{"formula": "PbF₂", "sg": "Fm3̄m", "case": "F hopping between interstitial positions, ion charge: -1, path: the easiest", "xc": "ML-r2SCAN on a learned potential's paths", "diffusion barrier [eV]": 0.5}
{"formula": "post-perovskite CaIrO₃", "case": "O diffusion via vacancies, path: the easiest", "xc": "ML-r2SCAN on a learned potential's paths", "diffusion barrier [eV]": 2.2}
{"formula": "Ta₃NbC", "sg": "C2/m", "case": "C diffusion via vacancies, path: the easiest", "xc": "ML-r2SCAN on a learned potential's paths", "diffusion barrier [eV]": 3.2}
{"formula": "Sr3SmRhS6", "sg": "R-3c", "case": "Sr migration by the vacancy mechanism, charge: 2, path: the easiest", "xc": "ML-r2SCAN on a learned potential's paths", "diffusion barrier [eV]": 1.4}
{"formula": "MgZnSe₂", "sg": "R3m", "case": "Zn diffusion via vacancies, ion charge: 2, path: the easiest", "xc": "ML-HSE06 on a learned potential's paths", "diffusion barrier [eV]": 1.0}
{"formula": "ScAlO₃", "sg": "P6₃mc", "case": "O diffusion via vacancies, ion charge: -2, path: the easiest", "xc": "ML-HSE06 on a learned potential's paths", "diffusion barrier [eV]": 1.0}
{"formula": "Ho-124 (Ba₂HoCu₄O₈)", "case": "O hopping between interstitial positions, path: the easiest", "xc": "ML-r2SCAN on a learned potential's paths", "diffusion barrier [eV]": 1.3}
{"formula": "CaSiN₂", "sg": "Pna2₁", "case": "Ca diffusion via vacancies, ion charge: 2, path: the easiest", "xc": "ML-HSE06 on a learned potential's paths", "diffusion barrier [eV]": 0.9}
{"formula": "RbLu(SeO3)2", "sg": "P63mc", "case": "Se migration by the interstitial mechanism, charge: 2, path: the easiest", "xc": "ML-r2SCAN on a learned potential's paths", "diffusion barrier [eV]": 0.4}
{"formula": "Ti9Se2", "sg": "Pbam", "case": "Se migration by the vacancy mechanism, path: the easiest", "xc": "ML-r2SCAN on a learned potential's paths", "diffusion barrier [eV]": 1.9}
{"formula": "Al₂WO₆", "sg": "Aea2", "case": "O diffusion via vacancies, ion charge: -2, path: the easiest", "xc": "ML-HSE06 on a learned potential's paths", "diffusion barrier [eV]": 1.2}
{"formula": "BaMoO₄", "sg": "I4₁/a", "case": "Ba hopping between interstitial positions, ion charge: 2, path: the easiest", "xc": "ML-HSE06 on a learned potential's paths", "diffusion barrier [eV]": 0.2}
{"formula": "YB₄", "sg": "P4/mbm", "case": "B diffusion via vacancies, path: the easiest", "xc": "ML-r2SCAN on a learned potential's paths", "diffusion barrier [eV]": 0.9}
{"formula": "ZnLu₂SnO₆", "sg": "R3", "case": "Zn diffusion via vacancies, ion charge: 2, path: the easiest", "xc": "ML-r2SCAN on a learned potential's paths", "diffusion barrier [eV]": 2.4}
{"formula": "Ta3S4", "sg": "P63/m", "case": "S migration by the vacancy mechanism, path: the easiest", "xc": "ML-r2SCAN on a learned potential's paths", "diffusion barrier [eV]": 2.5}
{"formula": "CdSnP₂", "sg": "I4̄2d", "case": "Cd hopping between interstitial positions, ion charge: 2, path: the easiest", "xc": "ML-HSE06 on a learned potential's paths", "diffusion barrier [eV]": 0.4}
{"formula": "Mg₃CdTe₄", "sg": "P4̄3m", "case": "Cd diffusion via vacancies, ion charge: 1, path: the easiest", "xc": "ML-HSE06 on a learned potential's paths", "diffusion barrier [eV]": 1.0}
{"formula": "Ta₂SiO₇", "sg": "P2", "case": "Si diffusion via vacancies, ion charge: 2, path: the easiest", "xc": "ML-r2SCAN on a learned potential's paths", "diffusion barrier [eV]": 2.9}
{"formula": "RaSbCuSe₃", "sg": "Cmcm", "case": "Cu hopping between interstitial positions, ion charge: 1, path: the easiest", "xc": "ML-HSE06 on a learned potential's paths", "diffusion barrier [eV]": 0.3}
{"formula": "anti-K2NiF4-type Ba₄Bi₂O", "case": "Ba diffusion via vacancies, ion charge: 2, path: the easiest", "xc": "ML-r2SCAN+rVV10 on a learned potential's paths", "diffusion barrier [eV]": 0.8}
{"formula": "Ag₂PdGaTe₄", "sg": "I4̄2m", "case": "Ag hopping between interstitial positions, ion charge: 1, path: the easiest", "xc": "ML-r2SCAN+rVV10 on a learned potential's paths", "diffusion barrier [eV]": 0.1}
{"formula": "Ti₃Pd₁₂Zn", "sg": "P4/mmm", "case": "Pd diffusion via vacancies, path: the easiest", "xc": "ML-r2SCAN on a learned potential's paths", "diffusion barrier [eV]": 0.9}
{"formula": "KAlHF₃", "sg": "Cmmm", "case": "F diffusion via vacancies, ion charge: -1, path: the easiest", "xc": "ML-HSE06 on a learned potential's paths", "diffusion barrier [eV]": 0.5}
{"formula": "Ag2CdGeTe4", "sg": "I-42m", "case": "Ag migration by the interstitial mechanism, charge: 1, path: the easiest", "xc": "ML-r2SCAN+rVV10 on a learned potential's paths", "diffusion barrier [eV]": 0.2}